# Learned estimates of DFT results for known or invented materials

When Zr5Fe12Pd13 in R3 is calculated with ML-DFT (r2SCAN), the shear modulus G is 54 GPa.
We ran an ML model of the study of a defect (r2SCAN, against HSE06's band edges) on Sn on the Bi site in AgBiSe2 (silver bismuth selenide) in Pna21 (remark: further charges may be stable) and found that its ΔEf of the defect at midgap under optimal growth conditions for its formation is 0.54 eV.
When CuSc2S4 in Fd-3m is calculated with ML-DFT (r2SCAN), the electrical resistivity at 300 K is 58 uOhm cm.
When amorphous La0.8Ti0.2O1.6 on 4H-SiC is calculated with ML-r2SCAN with hybrid band edges (remark: a learned potential made the glass; this method failed a lab check), the conduction band offset (La0.8Ti0.2O1.6 minus 4H-SiC) is 0.30 eV.
We ran ML-DFT (r2SCAN) on LiAcAsH in P4/nmm and found that its valence-band hole effective mass is 0.48 m_e.
When the Au(001)/Al2SiO5(001) (andalusite structure) interface is calculated with ML-r2SCAN+rVV10 with HSE06 band edges, the Schottky barrier to the conduction band is 4.11 eV.
We ran ML-DFT (r2SCAN) on Li2CuP2O7 (lithium copper pyrophosphate) in C2/c and found that its shear modulus G is 29.9 GPa.
We ran ML-DFT (r2SCAN) on the neutral N vacancy in Ca6PN2I3 in C2/m (N-rich) and found that its formation enthalpy is 3.60 eV.
When an Al0.9375In0.0625N/In0.125Al0.625Ga0.25N heterostructure grown on GaN(10−10) is calculated with ML-HSE06 + SOC (remark: this method failed a lab check), the VBM of In0.0625Al0.9375N relative to In0.125Al0.625Ga0.25N is -0.28 eV.
When W on the Sb site in NaAlSn2Sb4 in I-4 (in the growth that favours it most) is calculated with ML-r2SCAN+rVV10 with HSE06 band edges (remark: further charges may be stable), the midgap formation energy is 3.89 eV.
We ran ML-DD-RSH-CAM on U on the W site in UW23N48 in C222 (remark: further charges may be stable) and found that its (0/-) charge transition level above the VBM is 1.34 eV.
When a-HfYLaON (28.4 at.% Hf, 7.1 at.% Y, 1.9 at.% La, 47.6 at.% O and 15 at.% N) is calculated with ML-r2SCAN+rVV10 (remark: a learned potential made the glass), the formation energy per atom (E_form) is -3.25 eV/atom.